Approximate values: calculated results with some random noise added.

For a Σ13(510) grain boundary in Mo with C at interstitial site 1 and O at the roomy substitutional site, the approximate r²SCAN average segregation energy per defect is about -1.70 eV.
The approximate r²SCAN (Ansatz) data give the average segregation energy per defect for a Σ5(210) grain boundary in Co with F in hole 1 as about -1.3 eV.
For a Σ7 (123) boundary in rhodium with oxygen occupying interstitial position 2, approximate r²SCAN (Ansatz, on a learned potential's structure, coarse mesh) gives the average segregation energy per defect as -0.90 eV.
The approximate HSE06 (Ansatz, on a learned potential's structure, mesh ang: 24) average segregation energy per defect for the Si-doped W Σ3(112) GB (substitution at the open site) is -0.2 eV.
Note that the approximate r²SCAN (Ansatz, on a learned potential's structure, mesh ang: 32) average segregation energy per defect for a (20-23) GB in Ru with O occupying interstitial sites 1 and 2 and S substituting for Ru at the compressed site is -2.02 eV.
In approximate r²SCAN, the average segregation energy per defect associated with a Σ13(510) CSL boundary in W with solute P placed interstitially at site no. 3 is -2.41 eV.
The approximate LDA (VASP, on a learned potential's structure) value of the average segregation energy per defect for a Σ7 (123) boundary in molybdenum with carbon occupying interstitial position 1 is -1.64 eV.
In the case of a Σ3(111) grain boundary in W with F in hole 1, the average segregation energy per defect from approximate r²SCAN is about -2.57 eV.
Next is the ruthenium (10-14) grain boundary in its second configuration with one tight site vacant per 2-fold cell, where approximate r²SCAN puts the average segregation energy per defect at -1.4 eV.
System: a Σ5(210) grain boundary in Rh with S in hole 1 and Si for its tight atom; functional: approximate r²SCAN; average segregation energy per defect: -1.2 eV.
Method: approximate r²SCAN; property: average segregation energy per defect; structure: the Cu Σ3(110) twist GB containing a monovacancy on the small-volume site; value: about -1.0 eV.
Estimated average segregation energy per defect for the Co Σ5(100) twist GB with interstitial F at site 3 and with C and B substituted at the loose and tight sites respectively (approximate r²SCAN (Ansatz, mesh ang: 32)): -1.3 eV.
The value we adopt for the approximate r²SCAN (Ansatz, on a learned potential's structure, coarse mesh, cutoff ev: 650) average segregation energy per defect of a (21-30) GB in Ru (configuration 2) with interstitial C at site 1 is -1.07 eV.
The value we adopt for the approximate r²SCAN (VASP, on a learned potential's structure, coarse mesh) average segregation energy per defect of a Σ5(210) CSL boundary in Ir decorated with P at interstice no. 1 is -2.3 eV.
